Calculated results with some random noise added

approximate HSE06 run on InGaZnO4 in P2/m, interstitial H atom immediately neighbouring an extra O atom between lattice sites, an ordered alloy finished: transition level above valence band (+2/+1) = 0.47 eV
approximate HSE06 run on C in Fd-3m, complex of O at a site normally held by C and Mg on the C sublattice at nearest-neighbour separation finished: transition level above valence band (-1/-2) = 3.9 eV
approximate HSE06 run on 4H-SiC in P63mc, Mg on Si's site next to interstitial F finished: 0/-1 charge-state transition energy above the VBM = 1.54 eV
approximate HSE06 run on β-Si3N4, nearest-neighbor pair of a vacancy on the N site and Ti in place of one Si atom finished: -2/-3 ionization level above the VBM = 5.62 eV
approximate HSE06 run on w-AlN, Si_Al-Ti_Al complex (remark: at or just beyond a band edge in HSE06) finished: -1/-2 level, VBM-referenced = 5.55 eV
approximate HSE06 run on wurtzite GaN, Be at a site normally held by Ga in the first coordination shell of the Mg-on-Ga substitution (remark: the host may rearrange around Be_Ga–Mg_Ga(+1)) finished: location of ε(+1/-1) above the valence band edge = 0.79 eV
approximate HSE06 run on α-Ge, S occupying one Ge site in the first coordination shell of the In_Ge substitutional defect finished: location of ε(+1/0) above the valence band edge = 0 eV
approximate HSE06 run on 2H-WS2 in P63/mmc, complex of carbon on the sulfur site and a vacant tungsten site finished: 0/-1 thermodynamic level (from VBM) = 0.75 eV
approximate HSE06 run on bixbyite In2O3 in Ia-3, W at a site normally held by In adjacent to the N_O substitutional defect finished: ε(+4/+2) above the valence band maximum = 1.19 eV
approximate HSE06 run on HfZrO4 in Pc, W at a site normally held by Hf and La occupying one Hf site side by side, an ordered alloy (remark: some electrons of La_Hf–W_Hf(-4) may be the host's own) finished: thermodynamic -2/-4 level above the valence band = 4.83 eV
approximate HSE06 run on α-Al2O3, vacancy on the O site finished: location of ε(+2/+1) above the valence band edge = 3.57 eV
approximate HSE06 run on diamond cubic Si, In on Si's site next to interstitial Fe finished: thermodynamic +1/0 level above the valence band = 0.27 eV
approximate HSE06 run on β-Ga2O3, nearest-neighbour configuration of Ca on the Ga sublattice and the Li-on-Ga substitution finished: 0/-1 thermodynamic level (from VBM) = 1.29 eV
approximate HSE06 run on zinc-blende SiGe in F-43m, C on Si's site next to a vacancy of Si, an ordered alloy (remark: C_Si–v_Si(0) can rearrange into a lower defect; C_Si–v_Si can rearrange into a lower defect) finished: E(+1/0) − E_VBM = -0.02 eV
approximate HSE06 run on monoclinic ZrO2 in P21/c, Ge_Zr-V_O complex finished: -1/-2 level relative to the VBM = 4.43 eV
approximate HSE06 run on quartz (SiO2) in P3221, interstitial F (remark: F_i(+1) can rearrange into a lower defect; F_i can rearrange into a lower defect) finished: energy of the +1/0 transition above the valence band top = 0.49 eV
approximate HSE06 run on rutile SnO2, Zn at a Sn site finished: transition level above valence band (0/-1) = 0.95 eV
approximate HSE06 run on bulk hexagonal BN, silicon in place of one boron atom finished: E(0/-1) − E_VBM = 4.56 eV
approximate HSE06 run on monoclinic HfO2, single Nb atom replacing Hf next to a single Al atom replacing Hf finished: thermodynamic charge transition level (+1/0) from the valence band = 0.55 eV
approximate HSE06 run on cubic Y2O3, H atom at an interstitial site paired with an O_i interstitial finished: E(+1/-1) − E_VBM = 1.32 eV
approximate HSE06 run on MgO in Fm-3m, complex of sodium replacing a magnesium atom and sodium in place of one magnesium atom finished: location of ε(-1/-2) above the valence band edge = 1.08 eV
approximate HSE06 run on HfSiO4 in I41/amd, F_O-N_O complex (remark: F_O–N_O(+5) may not be converged; the host may rearrange around F_O–N_O(+5)) finished: (+5/+3) level measured from the valence band maximum = 0.37 eV
approximate HSE06 run on zinc-blende GaAs, complex of a single Si atom replacing As and Zn at a site normally held by Ga at nearest-neighbour separation finished: -1/-2 level relative to the VBM = 0.94 eV
approximate HSE06 run on zinc-blende InP, one Be atom in place of a host In atom as a nearest neighbour of P occupying one In site finished: thermodynamic +1/0 level above the valence band = 1.19 eV